According to ML-r²SCAN, Ag<sub>2</sub>BeSnO<sub>4</sub> (space group #189) has a shear elastic modulus of 40.4 GPa.

At the ML model of a dielectric-dependent hybrid + spin-orbit coupling level, LaGa0.5Lu0.5O3/K0.5Ag0.5Ta0.75Sb0.25O3 on LaGaO3(001) (remark: this method failed a lab check) shows a valence-band offset (LaGa<sub>0.5</sub>Lu<sub>0.5</sub>O<sub>3</sub> minus K<sub>0.5</sub>Ag<sub>0.5</sub>Ta<sub>0.75</sub>Sb<sub>0.25</sub>O<sub>3</sub>) of 0.25 eV.

At the ML-HSE06 + spin-orbit coupling level, the interface of Al<sub>0.875</sub>In<sub>0.125</sub>N with GaN, coherently strained to (0001)-oriented In<sub>0.0625</sub>Al<sub>0.9375</sub>N (remark: this method failed a lab check) shows a conduction-band offset (GaN minus In<sub>0.125</sub>Al<sub>0.875</sub>N) of -0.61 eV.

At the ML-r²SCAN level, Mg<sub>8</sub>Cr<sub>3</sub>Ge<sub>2</sub>Pd<sub>6</sub>Au<sub>3</sub> (space group #81) shows a shear elastic modulus of 35.3 GPa.

At the ML-r2SCAN, quasi-harmonic to first order level, NdCoGe<sub>3</sub> (space group #107) shows an average linear CTE at 300 K (r2SCAN) of 12.1 10⁻⁶/K.

According to ML-r²SCAN, a (0001)-oriented Ti<sub>3</sub>Nb<sub>2</sub>Zn<sub>3</sub> surface (space group #193) has a WF of 3.76 eV.

According to ML-r²SCAN, SrPt<sub>2</sub>Co (space group #59) has a bulk modulus B of 91 GPa.

According to an ML model of a learned potential, amorphous 30.7La<sub>2</sub>O<sub>3</sub>–57.1SiO<sub>2</sub>–12.1Ta<sub>2</sub>O<sub>5</sub> (mol%) has a mass density of 5.21 g/cm^3.

According to ML-HSE, v<sub>O</sub> in C<sub>20</sub>H<sub>15</sub>NO<sub>3</sub> (space group #2) (remark: further charges may be stable) has a (0/1+) level relative to the valence band maximum of 0.50 eV.

According to ML-r2SCAN with HSE06's shift, a-Ti<sub>31</sub>P<sub>13</sub>In<sub>9</sub>Te<sub>47</sub> (remark: a learned potential made the glass; this method failed a lab check) has a predicted Tauc band gap of 1.23 eV.

At the ML-r2SCAN+rVV10 level, a bilayer of YSiI (remark: this method failed a lab check) shows an interlayer separation energy of 0.266 J m⁻².

According to ML-r²SCAN, Na<sub>5</sub>BrCl<sub>4</sub> (space group #166) (remark: without LO-TO splitting) has a highest-frequency Γ mode without LO–TO splitting of 243 cm-1.

At the ML-HSE06 + spin-orbit coupling level, the interface of GaP<sub>0.625</sub>As<sub>0.375</sub> with Ge, coherently strained to (001)-oriented InP (remark: this method failed a lab check) shows a conduction-band offset (Ge minus GaAs<sub>0.375</sub>P<sub>0.625</sub>) of -0.28 eV.

At the ML-r²SCAN level, CaYPd2 (space group P21/m) shows a heat of formation of -0.80 eV/atom.

According to ML-DD-RSH-CAM, Li<sub>i</sub> in nickel(II) niobate (NiNb<sub>2</sub>O<sub>6</sub>) (space group #15) (remark: further charges may be stable) has a (0/1+) level relative to the valence band maximum of 4.70 eV.

At the ML-r2SCAN+rVV10 level, Li (110) on TaC (001) (remark: this method failed a lab check) shows a work of separation (WoS) of 1.81 J m⁻².